Machine-learning estimates, not calculations

ML-HSE06 predicts that gallium replacing an yttrium atom paired with zinc in place of one yttrium atom in bixbyite Y2O3 (remark: shallow levels aren't counted) has a transition level above valence band (0/-1) of 1.3 eV.
ML-predicted HSE06 gives a complex of a H atom at an interstitial site and a Na interstitial in zinc-blende InP a fixed-charge binding energy (q = +2) of -0.22 eV.
ML-HSE06 predicts that the 1NN complex of Re on the Ga sublattice with As on the N sublattice in wurtzite GaN has a binding energy of the complex formed via As_N(0) + Re_Ga(-1) → As_N–Re_Ga(-1) of 0.63 eV.
estimated HSE06 gives the C_Ga-C_P pair in zinc-blende GaP (remark: shallow levels aren't counted) a 0/-2 thermodynamic level (from VBM) of 2 eV.
estimated HSE06 predicts that Cd on Al's site next to interstitial Al in α-Al2O3 has a binding energy for all-neutral constituents of 7.99 eV.
surrogate HSE06 gives B at a site normally held by Si immediately neighbouring one Ag atom in place of a host C atom in 3C-SiC (remark: shallow levels aren't counted) a transition level above valence band (+1/0) of 0.85 eV.
ML-HSE06 gives an interstitial Na atom in the first coordination shell of the Te_Si substitutional defect in diamond cubic Si (Fd-3m) a fixed-charge binding energy for Te_Si(+2) + Na_i(+1) → Te_Si–Na_i(+3) of -0.74 eV.
surrogate HSE06 gives substitutional tungsten on the gallium sublattice beside aluminum substituting for gallium in zinc-blende GaAs (F-43m) an energy gain upon Al_Ga(0) + W_Ga(+1) → Al_Ga–W_Ga(+1) of 0.04 eV.
ML-HSE06 predicts that the Ba_Si-Na_i complex in alpha-quartz SiO2 (P3221) has a binding energy (positive if they attract) (Ba_Si(0) + Na_i(+1) → Ba_Si–Na_i(+1)) of 1.22 eV.
estimated HSE06 predicts that the Hf_Sn-H_i complex in α-SnO (P4/nmm) has a binding energy (positive if they attract) (between neutral defects) of 0.15 eV.
ML-HSE06 predicts that the W-on-Al substitution and substitutional Ta on the Al site on neighbouring sites in wurtzite AlN (remark: shallow levels aren't counted) has a transition level above valence band (0/-1) of 4.71 eV.
surrogate HSE06 gives a single Si atom replacing Ga immediately neighbouring the F_i defect in β-Ga2O3 a binding energy in the neutral charge state of 3.21 eV.
ML-predicted HSE06 predicts that O occupying one N site and one Nb atom in place of a host B atom side by side in bulk hexagonal BN has a pair binding energy for a Fermi level at mid-gap of 1.51 eV.
ML-HSE06 predicts that a complex of substitutional Be on the Hf sublattice and a Cu atom at an interstitial site in monoclinic HfO2 has an energy lowering upon pairing, Be_Hf(0) + Cu_i(+2) → Be_Hf–Cu_i(+2) of 1.61 eV.
ML-predicted HSE06 gives the S_O-C_i pair in quartz-type GeO2 (remark: shallow levels aren't counted) a 0/-2 level, VBM-referenced of 4.98 eV.
estimated HSE06 gives substitutional Ga on the C sublattice next to a C atom at an interstitial site in diamond a fixed-charge binding energy for Ga_C(-1) + C_i(+1) → Ga_C–C_i(0) of 2.84 eV.
estimated HSE06 gives Si occupying one Zr site immediately neighbouring an extra Li atom between lattice sites in HfZrO4 (Pc) (an ordered alloy) (remark: shallow levels aren't counted) a ε(+1/-1) − E_V of 4.85 eV.
ML-HSE06 predicts that S on the O sublattice as a nearest neighbour of a single Cu atom replacing Zr in monoclinic ZrO2 has a reaction energy gain for Cu_Zr(-1) + S_O(0) → Cu_Zr–S_O(-1) of 2.42 eV.
estimated r2SCAN gives Sn hopping via vacancies in ZnSe (F-43m) (zinc-blende, on Zn's site, paired with a vacancy of Zn, charge 0) a kinetic barrier to long-range diffusion of 1.61 eV.
estimated r2SCAN predicts that B(Ti) diffusing via V(Ti) in C54 TiSi2 has a long-range migration barrier of 3.18 eV.
estimated HSE06 predicts that a nearest-neighbor pair of a Nb_In substitution and a Mo atom occupying an In site in bixbyite In2O3 (remark: shallow levels aren't counted) has a depth of the +5/+4 level below the CBM of 1.48 eV.
ML-predicted HSE06 gives Ge on the In sublattice directly beside Ga at an interstitial site in InGaZnO4 (P2/m) (an ordered alloy) an equilibrium binding energy at the valence band's top of -0.75 eV.
estimated r2SCAN gives substitutional P on the O sublattice diffusing with a O vacancy with charge +3 in wurtzite ZnO a migration barrier of 1.65 eV.
surrogate HSE06 gives a C_i interstitial next to interstitial O in CaF2 (Fm-3m) a pair binding energy (C_i(+1) + O_i(0) → C_i–O_i(+1)) of 2.07 eV.